These calculated values have been blurred a little, so none is exact.

For boron occupying the gallium site at the boundary between the InAs layer and the underlying GaSb(001) (1.33·10¹⁴ at./cm²), the shift of the VBO and CBO (InAs − GaSb) expected from approximate HSE06 is about 0.01 eV.
We consider selenium occupying the arsenic site at the boundary between the Al$_{0.5}$Ga$_{0.5}$As layer and the underlying GaAs(001) (1.56·10¹⁴ at./cm²), for which the approximate HSE06 energy to transfer the dopant from the Al$_{0.5}$Ga$_{0.5}$As interior to the interface is about 0.02 eV.
The work per unit area to separate the interface into two free surfaces obtained with approximate r²SCAN+rVV10 for the Fd$\bar{3}$m Ca$_{2}$Ta$_{2}$O$_{7}$ (110)/Pm$\bar{3}$m BaSnO$_{3}$ (110) interface is about 1.3 J/m2.
According to approximate HSE06, the 3D migration barrier for interstitial N ($\mathrm{N_{i}}$) diffusion in cadmium telluride (CdTe) (neutral, unpaired electrons: 1) (remark: The search reached its limit of time before it had tried every likely hop, so a lower path is likelier than usual) equals about 1.07 eV.
Based on approximate r²SCAN+rVV10 with HSE06 band edges, the valence band offset (bottom layer relative to the top layer) for a vertical ZrSe$_{2}$/Mo$_{x}$W$_{1-x}$Te$_{2}$ (x = 0.25) heterostructure of monolayers (remark: unreliable, as it has next to no gap; this method failed a lab check: barrier for holes) is estimated at 0.80 eV.
In this work, the 3D migration barrier for interstitial Ca ($\mathrm{Ca_{i}}$) diffusion in 3C-silicon carbide (+2 charge state) at the approximate r2SCAN level is 1.9 eV.
Applied to I dissolved in Al at 500 K, approximate r2SCAN gives the Gibbs free energy of grain boundary segregation as about -1.77 eV.
If you need the substitutional impurity energy in the first atomic plane of silicon, referenced to the principal interfacial site for Te in place of Ge or Si at the interface of Si0.75Ge0.25 on Si(110) (1.19×10¹⁴ per cm²) (remark: the alloy is an ordered stand-in), approximate HSE06 gives 0.06 eV.
In approximate HSE06, the pairing energy for neutral defects (energy released on pairing) associated with a complex of a N atom occupying an O lattice site and F at an interstitial site in monoclinic zirconia (remark: N_O–F_i(0) can rearrange into a lower defect; N_O–F_i can rearrange into a lower defect; the host may rearrange around F_i(0); F_i can rearrange into a lower defect) is about 1.9 eV.
For a complex of a C atom occupying an O lattice site and a Si atom occupying a Hf lattice site in hafnium oxide (HfO$_{2}$) (Pca2$_{1}$), the metastable (−/0) level relative to the valence band maximum at the approximate PBE0 level of theory is 4.0 eV.
